- Sc5BiTe6 (C2/m): ML-r2SCAN+rVV10 estimated bandgap 0.00 eV